Crystal  Symmetry  System  Functional  Remark  Result
amorphous Ge33Te25Se42  -  -  ML-r2SCAN+rVV10  a learned potential made the glass  Young's modulus 18.9 GPa
La2Rh4Ga3Sn  P-4m2, tetragonal  (001) surface  ML-r2SCAN  -  work function 2.96 eV
Sc2ThN3  P4/nmm, tetragonal  (111) surface  ML-r2SCAN  -  work function 2.25 eV
AgGd(CO3)2  C2/c, monoclinic  (11-1) surface  ML-r2SCAN  -  ionization energy 6.40 eV